Estimated by a model fitted to DFT

3C-SiC, substitutional Zn on the Si sublattice diffusing with a Si vacancy in charge state -2
functional: ML-estimated HSE06
migration enthalpy: 4.06 eV